Rough figures, taken from calculations and perturbed at random

compound, symmetry, case, theory, remark, result
hexagonal La2O3, P-3m1, vacancy of O next to a vacancy of O, approximate HSE, -, transition level below conduction band (+3/+2) 1.3 eV
wurtzite GaN, P63mc, As on N's site next to B on Ga's site, approximate HSE, As_N–B_Ga(+4) may not be converged, transition level below conduction band (+4/+2) 3.03 eV